Estimated by a model fitted to DFT

- hexagonal Ru(10-10)/orthorhombic NiGe(001): ML-predicted r2SCAN+rVV10 separation work 3.7 J/m^2
- P63/mmc Re(10-11) on I-4 Ni3P(110): ML-predicted r2SCAN+rVV10 separation work 4 J/m^2
- bcc Ta(110)/cubic HfB<sub>12</sub>(110): ML-predicted r2SCAN+rVV10 separation work 5.8 J/m^2
- tetragonal FePt(100)/MoSi2-type TaNi<sub>2</sub>(112): ML-predicted r2SCAN+rVV10 separation work 5.1 J/m^2
- tetragonal Mo<sub>3</sub>B<sub>2</sub>(201)/cubic LaPd<sub>3</sub>(100): ML-predicted r2SCAN+rVV10 separation work 3.8 J/m^2
- cubic YSe(100)/tetragonal CdAs<sub>2</sub>(100): ML-predicted r2SCAN+rVV10 (remark: this method failed a lab check: work of separation) separation work 1.2 J/m^2
- cubic NaCl(110)/rhombohedral AgInO<sub>2</sub>(01-12): ML-predicted r2SCAN+rVV10 separation work 0.6 J/m^2
- Fm-3m TiN(100) on I-4 ZnAl2Te4(100): ML-predicted r2SCAN+rVV10 (remark: this method failed a lab check: work of separation) separation work 0.4 J/m^2
- hexagonal CuS(0001)/hexagonal NiSb(0001): ML-predicted r2SCAN+rVV10 separation work 2.9 J/m^2
- Cmcm ZrGe2(010) on P-6m2 WC(10-10): ML-predicted r2SCAN+rVV10 separation work 3.6 J/m^2
- P63/mcm Zr5Si3(10-10) on Fd-3m Si(100): ML-predicted r2SCAN+rVV10 (remark: this method failed a lab check: work of separation) separation work 3.4 J/m^2
- F-43m AlAs(110) on P4/nmm LaCuOS(102): ML-predicted r2SCAN+rVV10 separation work 1.1 J/m^2
- hexagonal Ti<sub>2</sub>InN(0001)/hexagonal Mo<sub>2</sub>GaC(0001): ML-predicted r2SCAN+rVV10 separation work 6.2 J/m^2
- Ca(111) deposited on BN(0001) (layered boron nitride structure): ML-predicted r2SCAN+rVV10 (remark: this method failed its lab check) ideal work of separation (W<sub>sep</sub>) 0.2 J/m^2
- tetragonal Ir<sub>3</sub>Si(101)/cubic Ir(100): ML-predicted r2SCAN+rVV10 separation work 5.3 J/m^2
- cubic Co<sub>2</sub>MnSi(110)/palmierite-type Ba<sub>3</sub>V<sub>2</sub>O<sub>8</sub>(01-12): ML-predicted r2SCAN+rVV10 (remark: this method failed a lab check: work of separation) separation work 0.8 J/m^2